Ti3Pt on Ge(110) by ML-r2SCAN with HSE06 band edges (remark: this method failed a lab check) => electron barrier 0.50 eV
Tl/6H-SiC(0001) by ML-r2SCAN with HSE06 band edges (remark: this method failed a lab check) => electron barrier 0.88 eV
CaAu5 on AlN(0001) by ML-r2SCAN with HSE06 band edges (remark: this method failed a lab check) => electron barrier 2.48 eV
VAu$_2$/CdS(0001) by ML-r2SCAN with HSE06 band edges (remark: this method failed a lab check) => electron barrier 0.17 eV
V$_3$Pd/AlN(0001) by ML-r2SCAN with HSE06 band edges (remark: this method failed a lab check) => electron barrier 2.59 eV
MoAl$_5$/4H-SiC(0001) by ML-r2SCAN with HSE06 band edges (remark: this method failed a lab check) => electron barrier 1.43 eV
WSi$_2$/6H-SiC(0001) by ML-r2SCAN with HSE06 band edges (remark: this method failed a lab check) => electron barrier 1.55 eV
TiNi/Si(110) by ML-r2SCAN with HSE06 band edges (remark: this method failed a lab check) => electron barrier 0.37 eV
Co$_2$Si/BP(110) by ML-r2SCAN with HSE06 band edges (remark: this method failed a lab check) => electron barrier 1.31 eV
La$_5$Si$_3$/AlN(0001) by ML-r2SCAN with HSE06 band edges (remark: this method failed a lab check) => electron barrier 2.08 eV
Cu3Se2 on Ge(111) by ML-r2SCAN with HSE06 band edges (remark: this method failed a lab check) => electron barrier 0.52 eV
Mo/3C-SiC(110) by ML-r2SCAN with HSE06 band edges (remark: this method failed a lab check) => electron barrier 0.45 eV